| formula | method | interface energy [J/m²] |
|---|---|---|
| HfGe₂/c-BN(001) interface | ML-r2SCAN | 2.48 |
| C49-TiSi2 on AlGaN2(0001) | ML-r2SCAN | 0.76 |
| NbO/Ga₂AsP(001) interface | ML-r2SCAN | -0.27 |
| CoAl/GaSb(001) interface | ML-r2SCAN | 1.34 |